the Cu(111)/CaMoO$_4$(112) interface was studied in ML-r2SCAN+rVV10 (remark: this method failed a lab check), where its contact angle equals 128 degrees. the Cu(001)/MgGa$_2$O$_4$(001) interface was studied in ML-r2SCAN+rVV10 (remark: this method failed a lab check), where its contact angle equals 123 degrees. CuPd(110) on Sr-ended SrHfO3(101) (orthorhombic perovskite structure) was studied in ML-r2SCAN+rVV10 (remark: this method failed a lab check), where its contact angle equals 113 degrees. Within ML-r2SCAN+rVV10, the Bi(0001)/quartz-type SiO$_2$(0001) interface (remark: this method failed a lab check) is found to have a contact angle of 111 degrees. Within ML-r2SCAN+rVV10, W(110) on AlF3(11−20) (rhombohedral trifluoride structure) (remark: this method failed a lab check) is found to have a contact angle of 145 degrees. Within ML-r2SCAN+rVV10, the Pt$_3$Sn(111)/Si-terminated La$_2$SiO$_5$(010) interface (remark: this method failed a lab check) is found to have a contact angle of 118 degrees. the Rh(111)/LaAlO$_3$(11$\bar{2}$0) interface was studied in ML-r2SCAN+rVV10 (remark: this method failed a lab check), where its contact angle equals 116 degrees. the Re(0001)/MoB(112) interface was studied in ML-r2SCAN+rVV10 (remark: this method failed a lab check), where its contact angle equals 55 degrees. the Mo(110)/Ta-terminated Ta$_2$N(10$\bar{1}$1) interface was studied in ML-r2SCAN+rVV10 (remark: this method failed a lab check), where its contact angle equals 64 degrees. Within ML-r2SCAN+rVV10, the Rh(111)/SnO$_2$(100) interface (remark: this method failed a lab check) is found to have a contact angle of 110 degrees. the Rh(111)/LaPO$_4$(010) interface was studied in ML-r2SCAN+rVV10 (remark: this method failed a lab check), where its contact angle equals 135 degrees. Within ML-r2SCAN+rVV10, Re(0001) on MgTiO3(0001) (ilmenite structure) (remark: this method failed a lab check) is found to have a contact angle of 134 degrees. Within ML-r2SCAN+rVV10, the Pt(111)/Sc-terminated ScB$_2$(0001) interface (remark: this method failed a lab check) is found to have a contact angle of 0 degrees. the Cu$_3$Au(111)/MoO$_3$(100) interface was studied in ML-r2SCAN+rVV10 (remark: this method failed a lab check), where its contact angle equals 122 degrees. the Cu(111)/baddeleyite-type ZrO$_2$(111) interface was studied in ML-r2SCAN+rVV10 (remark: this method failed a lab check), where its contact angle equals 119 degrees. the Pt(001)/Li$_3$PO$_4$(010) interface was studied in ML-r2SCAN+rVV10 (remark: this method failed a lab check), where its contact angle equals 133 degrees. the TiN(001)/VSi-terminated V$_3$Si(001) interface was studied in ML-r2SCAN+rVV10 (remark: this method failed a lab check), where its contact angle equals 58 degrees. Within ML-r2SCAN+rVV10, the Mg(0001)/corundum-type Al$_2$O$_3$(11$\bar{2}$0) interface (remark: this method failed a lab check) is found to have a contact angle of 65 degrees. Within ML-r2SCAN+rVV10, the Pb(111)/Li$_2$O(111) interface (remark: this method failed a lab check) is found to have a contact angle of 103 degrees. the Tl(0001)/Sr-terminated SrHfO$_3$(010) interface was studied in ML-r2SCAN+rVV10 (remark: this method failed a lab check), where its contact angle equals 76 degrees. the Ba(110)/AlN(10$\bar{1}$0) interface was studied in ML-r2SCAN+rVV10 (remark: this method failed a lab check), where its contact angle equals 3 degrees. Within ML-r2SCAN+rVV10, the TiAl(101)/VB(101) interface (remark: this method failed a lab check) is found to have a contact angle of 3 degrees. the TiN(001)/NbN(001) interface was studied in ML-r2SCAN+rVV10 (remark: this method failed a lab check), where its contact angle equals 103 degrees. the Na(110)/Y$_2$SiO$_5$(001) interface was studied in ML-r2SCAN+rVV10 (remark: this method failed a lab check), where its contact angle equals 0 degrees.